Surrogate-model predictions

Task: estimate the ML-predicted r2SCAN+rVV10 result for the Au(111) [Fm$\bar{3}$m]/WC(10$\bar{1}$0) [P$\bar{6}$m2] interface.
Answer: work of separation W$_{sep}$ 2.25 J/m²